- Hf2CrPt [Fm-3m]: ML-DFT-r2SCAN reflectance at a wavelength of 650 nm 55.2 %